NbO1.52N0.65/MoSe2 monolayer insulator-semiconductor interface by ML-r2SCAN with hybrid band edges (remark: a learned potential made the glass; this method failed a lab check) → electron tunneling barrier -0.3 eV
La0.5Si0.5O1.07N0.46/WS2 monolayer insulator-semiconductor interface by ML-r2SCAN with hybrid band edges (remark: a learned potential made the glass; this method failed a lab check) → electron tunneling barrier 2.6 eV
Nb0.8Si0.2O1.6/4H-SiC insulator-semiconductor interface by ML-r2SCAN with hybrid band edges (remark: a learned potential made the glass; this method failed a lab check) → electron tunneling barrier -0.2 eV
GaO1.71Sr0.19/Ge7Sn insulator-semiconductor interface by ML-r2SCAN with hybrid band edges (remark: a learned potential made the glass; this method failed a lab check) → electron tunneling barrier 1.1 eV
Al0.6Zr0.4O1.7/WSe2 monolayer insulator-semiconductor interface by ML-r2SCAN with hybrid band edges (remark: a learned potential made the glass; this method failed a lab check) → electron tunneling barrier 1.3 eV
Hf0.9Ho0.1O1.95/4H-SiC insulator-semiconductor interface by ML-r2SCAN with hybrid band edges (remark: a learned potential made the glass; this method failed a lab check; 4f levels left out) → electron tunneling barrier 0.8 eV
Al0.9Si0.1O1.33N0.15/GaN insulator-semiconductor interface by ML-r2SCAN with hybrid band edges (remark: a learned potential made the glass; this method failed a lab check) → electron tunneling barrier 2.6 eV
N2O3/InGaAs2 insulator-semiconductor interface by ML-r2SCAN with hybrid band edges (remark: a learned potential made the glass; this method failed a lab check) → electron tunneling barrier 3.2 eV
BaSiTe3/GaN insulator-semiconductor interface by ML-r2SCAN with hybrid band edges (remark: a learned potential made the glass; this method failed a lab check) → electron tunneling barrier 1.2 eV
Sc0.7Al0.3O1.5/GaAs insulator-semiconductor interface by ML-r2SCAN with hybrid band edges (remark: a learned potential made the glass; this method failed a lab check) → electron tunneling barrier 2.2 eV
Nb0.7Zr0.3O2.35/MoSe2 monolayer insulator-semiconductor interface by ML-r2SCAN with hybrid band edges (remark: a learned potential made the glass; this method failed a lab check) → electron tunneling barrier 0.2 eV
amorphous Si0.7La0.3O1.35N0.34 on GaN by ML-r2SCAN with hybrid band edges (remark: a learned potential made the glass; this method failed a lab check) → electron tunneling barrier 2.8 eV
N2O5/InSb insulator-semiconductor interface by ML-r2SCAN with hybrid band edges (remark: a learned potential made the glass; this method failed a lab check) → electron tunneling barrier 3.3 eV
Mg0.6La0.4O1.2/4H-SiC insulator-semiconductor interface by ML-r2SCAN with hybrid band edges (remark: a learned potential made the glass; this method failed a lab check) → electron tunneling barrier 0.1 eV
amorphous InAlO3 on InGaAs2 by ML-r2SCAN with hybrid band edges (remark: a learned potential made the glass; this method failed a lab check) → electron tunneling barrier 0.7 eV
Ho2Si2O7/Si3Ge insulator-semiconductor interface by ML-r2SCAN with hybrid band edges (remark: a learned potential made the glass; this method failed a lab check; 4f levels left out) → electron tunneling barrier 2.5 eV